# Approximate values from a learned model for possibly hypothetical materials (not first-principles results)

[ML-r²SCAN] Au₂AgIr(101) (P4/mmm): work function = 4.93 eV
[ML-r²SCAN] LaSiAs₃(010) (Pbca): work function = 4.58 eV